Throughout this document, values are a machine-learned model's estimates of what the named functional would produce, not calculations or measurements. Some random noise has been added.

The segregation energy per dopant atom obtained with ML-r2SCAN for a single vanadium interstitial at the plane of contact between Sc<sub>3</sub>Si<sub>5</sub> and SiGe(001) (remark: an idealized interface) is -2.3 eV.
Property: energy of segregation (dopant at the optimal interface site minus dopant in the semiconductor); system: the Al<sub>0.5</sub>Ca<sub>0.5</sub>O<sub>0.91</sub>N<sub>0.23</sub>/Si<sub>3</sub>Ge(001) heterointerface hosting tungsten at an interstitial site (remark: an idealized interface; a learned potential made the glass); ML-r2SCAN value: -0.75 eV.
For a single niobium interstitial located at the SiGe(001)/Hf<sub>2</sub>Ga boundary (remark: an idealized interface), ML-r2SCAN gives the segregation energy per atom (most stable interface position minus a position inside the semiconductor) as -3.1 eV.
With ML-r2SCAN, the interfacial segregation energy for substitutional tellurium at the Ti<sub>3</sub>Cu<sub>4</sub> (relaxed from COD 1525233)/Ge(001) interface (remark: an idealized interface) is -2.93 eV.
In this work, the best-site segregation energy (interface minus semiconductor interior) for zinc on the Si sublattice at the buried interface of VRh (relaxed from COD 1523175)-covered Si(001) (remark: an idealized interface) at the ML-r2SCAN level is about -2.5 eV.
Result for a single nitrogen atom replacing Ge at the V/Ge(001) interface (remark: an idealized interface), ML-r2SCAN level, segregation energy: -3.83 eV.
For sulfur on the Si sublattice sitting between the YGe film and the SiGe(001) surface (remark: an idealized interface), the interface segregation energy (lowest-energy interface site minus semiconductor bulk site) expected from ML-r2SCAN is -2.9 eV.
The short answer is that the ML-r2SCAN segregation energy for an interface between MoNi<sub>4</sub> (relaxed from COD 1523776) and Si(111) containing a single selenium atom replacing Si (remark: an idealized interface) is -1.87 eV.
The ML-r2SCAN data give the dopant segregation energy (best interface site relative to the semiconductor interior, negative if the interface is preferred) for indium on the Si sublattice at an interface site in the Pt<sub>5</sub>Ga<sub>3</sub> (relaxed from COD 1523253)/Si(001) stack (remark: an idealized interface) as -1.31 eV.
Note that the ML-r2SCAN interfacial dopant segregation energy for an extra scandium atom between lattice sites at the Y<sub>2</sub>In (relaxed from COD 1539401)/Si(001) interface (remark: an idealized interface) is -0.97 eV.
The ML-r2SCAN functional places the bulk-to-interface segregation energy for interstitial hafnium at the Mo<sub>2</sub>B/Si(001) interface (remark: an idealized interface) at -2.1 eV.
With ML-r2SCAN, the interfacial segregation energy (energy at the preferred interface site, taking the semiconductor interior as zero) for germanium on a host lattice site at the boundary between Si(111) and a film of HfN (rock salt) (remark: an idealized interface) is 0.5 eV.
Entry for interstitial boron at the boundary between Ge(110) and a film of CuGa<sub>2</sub> (remark: an idealized interface): ML-r2SCAN dopant segregation energy (positive if the dopant prefers the semiconductor interior to every interface site) = -2.2 eV.
